# ML estimates for possibly hypothetical materials (not first-principles results)

compound  space group  case  theory  remark  result
Mg2GaSi6Pd27  P1  -  ML-r2SCAN meta-GGA  -  free-carrier plasma frequency 3.0 eV
RhSF  P-1  -  ML-r2SCAN meta-GGA  -  mh 2.0 mₑ
CaCP2  P-1  300 K  ML-r2SCAN meta-GGA  -  κ_lat without phonon-isotope scattering 4 W/(m·K)
Na2Cu2ThS4  C2/m  interstitial hydrogen, growth conditions giving the lowest defect formation energy  ML-r²SCAN+rVV10 with HSE06 band edges  further charges may be stable  formation energy (EF = Eg/2) 1.7 eV
Ac2Si2O7  C2/m  neutral actinium vacancy defect, under actinium-rich conditions  ML-r2SCAN meta-GGA  -  formation energy 14.1 eV
amorphous Si66C34 oxide  -  -  ML-r²SCAN+rVV10  a learned potential made the glass  E 50 GPa
Ti2Co2RuSeO2  P-6  -  ML-HSE06 hybrid DFT  -  predicted band gap 0.0 eV
P3121 BaZnO2(01-12) on Fm-3m RbBr(110)  -  -  ML-r²SCAN+rVV10  this method failed a lab check  work of separation W_sep 0.6 J/m2